These calculated values have been blurred a little, so none is exact.

The entry for Cr migration by the interstitial mechanism in TiO2 (P42/mnm, rutile, charge +3, unpaired electrons: 3) (remark: By the program's test, r2SCAN's top is a crossing of two electronic states, and not a smooth saddle) records the approximate r2SCAN meta-GGA 3D migration energy Em (upper bound) as about 1.82 eV.
Using approximate r2SCAN meta-GGA, we find that the 3D migration energy Em (upper bound) for P(i) migration in zircon-type hafnium(IV) silicate (I4_1/amd, no. 141, -1 charge state) is 1.53 eV.
The approximate r2SCAN meta-GGA number for the Em in the (0 1 0) plane (upper bound) of Br migration by the interstitial mechanism in HfZrO4 (Pc, ordered ferroelectric, charge -1) (remark: In r2SCAN a form with the displaced host atom further from the guest, or the host further rearranged, lies up to 0.6 eV below the lowest compact form) is 1.76 eV.
In this work, the 3D migration energy Em (upper bound) for Na(i) migration in ordered zinc-blende In0.5Ga0.5As (P-4m2, no. 115, +1 charge state) at the approximate r2SCAN meta-GGA level is 1.19 eV.
Method: approximate r2SCAN meta-GGA; property: Em in the (0 1 0) plane (upper bound); structure: Na migration by the interstitial mechanism in HfO2 (Pca21, polar orthorhombic, charge +1) (remark: 2 of the search's elastic bands or relaxations gave no result, which could hide a lower path); value: 2.41 eV.
The approximate r2SCAN meta-GGA result for the 3D migration energy Em (upper bound) of As migration by the interstitial mechanism in La2O3 (P-3m1, hexagonal, charge -1) (remark: The lowest form's or the saddle's largest moves, in the smaller cell and then in HSE06, add up to over 0.8 Å, so HSE06's value is less sure) is 1.0 eV.
Modelling diffusion of Hf-site Al via Hf vacancies in polar orthorhombic hafnium(IV) oxide (Pca2_1, no. 29, -5 charge state) (remark: The guest and the vacancy have formal charges of one sign, so they may repel, and be kept together only by the definition) with approximate r2SCAN meta-GGA, one finds that the Em in the (0 1 0) plane (upper bound) is 2.5 eV.
Approximate r2SCAN meta-GGA puts the 3D migration energy Em (upper bound) for Ga(i) migration in monoclinic zirconium(IV) oxide (P2_1/c, no. 14, +3 charge state) at about 2.44 eV.
We consider diffusion of Ga-site Sc via Ga vacancies in gallium mononitride (GaN) (-3 charge state), for which the approximate r2SCAN meta-GGA 3D migration energy Em (upper bound) is about 2.4 eV.
For B migration by the interstitial mechanism in ZrO2 (P42/nmc, tetragonal, charge +3) (remark: With this defect the whole of the smaller supercell can distort from the tetragonal structure, and fall in r2SCAN by 0.2 eV), we find the approximate r2SCAN meta-GGA 3D migration energy Em (upper bound) to be about 2.01 eV.
In the case of Fe migration by the vacancy mechanism in GaN (P63mc, wurtzite, on Ga's site, paired with a vacancy of Ga, charge -3, unpaired electrons: 5), the 3D migration energy Em (upper bound) from approximate r2SCAN meta-GGA is 1.88 eV.
Checked the approximate r2SCAN meta-GGA 3D migration energy Em (upper bound) for Co(i) migration in rhombohedral lanthanum aluminium oxide (R-3c, no. 167, +1 charge state) (remark: At the highest saddle the closed shell isn't the lowest electronic state; If the spin changes on the way, to 2 unpaired electrons, the barrier in r2SCAN could be as low as 1.99 eV; If the spin changes on the way, to 2 unpaired electrons, the barrier in HSE06 could be as low as 1.74 eV) and got 2.84 eV.
Approximate r2SCAN meta-GGA predicts the 3D migration energy Em (upper bound) for diffusion of Si-site Al via Si vacancies in 4H-carborundum (P6_3mc, no. 186, -2 charge state, unpaired electrons: 3) (remark: The lowest form has the vacancy as far from the guest as the definition allows, so they may repel, and be kept together only by the definition; If the spin changes on the way, to 1 unpaired electrons, the barrier in r2SCAN could be as low as 3.64 eV) to be about 4.60 eV.
